# Values estimated by a neural network (not first-principles results)

ML-r2SCAN+rVV10 gives ordered In0.75Ga0.25Sb (I-42m) (temperature: 300 K) a median group speed of heat-conducting phonon modes of 2.0 km s⁻¹.
ML-r2SCAN+rVV10 predicts that BiGeS4 (C2/m) (at 300 K) has a median group speed of heat-conducting phonon modes of 2.1 km s⁻¹.